Estimated by a model fitted to DFT

Calculations on rhombohedral PdCoO2(0001) with a tetragonal copper dialuminide (101) overlayer with ML-predicted r2SCAN+rVV10 yield a work of separation of 4.85 J/m².
Calculations on tetragonal Si3Ge(110) [diamond structure (100)] with an orthorhombic magnesium tetraboride (001) overlayer with ML-predicted r2SCAN+rVV10 yield a work of separation of 2.44 J/m².
Calculations on cubic potassium hexachlorostannate (110) with a rhombohedral aluminum fluoride (10-14) overlayer with ML-predicted r2SCAN+rVV10 yield a work of separation of 0.65 J/m².
Calculations on cubic lanthanum hexaboride (111) with a Heusler Co2MnSn(100) overlayer with ML-predicted r2SCAN+rVV10 yield a work of separation of 3.07 J/m².
With ML-predicted r2SCAN+rVV10, we obtain for Fm-3m Cu(100) on P-421m BaS3(100) (remark: this method failed a lab check: work of separation) a work of separation of 1.75 J/m².
With ML-predicted r2SCAN+rVV10, we obtain for iron(110)/baddeleyite-type zirconia(−111) (remark: this method failed a lab check: a work of adhesion's change between two substrates) a work of separation of 1.71 J/m².
Calculations on hexagonal cadmium sulfide (11-20) with an orthorhombic RbO(001) overlayer with ML-predicted r2SCAN+rVV10 yield a work of separation of 0.29 J/m².
Calculations on hexagonal ruthenium(0001) with a hexagonal tantalum disilicide (0001) overlayer with ML-predicted r2SCAN+rVV10 yield a work of separation of 5.6 J/m².
With ML-predicted r2SCAN+rVV10, we obtain for Fm-3m TbAs(100) on P42/mnm MgSb2O6(100) (remark: this method failed a lab check: work of separation) a work of separation of 1.59 J/m².
With ML-predicted r2SCAN+rVV10, we obtain for rock-salt magnesium oxide (100) with a delafossite cuprous chromite (1-102) overlayer a work of separation of 1.65 J/m².
With ML-predicted r2SCAN+rVV10, we obtain for Al3Sc(111) on Na2O(110) (antifluorite structure) (remark: this method failed a lab check: a work of adhesion's change between two substrates) a work of separation of 1.33 J/m².
Calculations on orthorhombic bismuth metasilicate (110) with a tetragonal magnesium fluoride (100) overlayer with ML-predicted r2SCAN+rVV10 yield a work of separation of 0.2 J/m².
Calculations on hexagonal niobium diboride (0001) with an orthorhombic AuSn4(010) overlayer with ML-predicted r2SCAN+rVV10 yield a work of separation of 3.37 J/m².
With ML-predicted r2SCAN+rVV10, we obtain for cubic barium oxide (100) with a trigonal nickel ditelluride (0001) overlayer (remark: this method failed a lab check: work of separation) a work of separation of 0.41 J/m².
Calculations on rhombohedral MgAl2Se4(0001) with a rhombohedral KHoS2(0001) overlayer with ML-predicted r2SCAN+rVV10 yield a work of separation of 0.2 J/m².
With ML-predicted r2SCAN+rVV10, we obtain for tetragonal Hf3Ge2(110) with a hexagonal ruthenium(10-11) overlayer a work of separation of 5.59 J/m².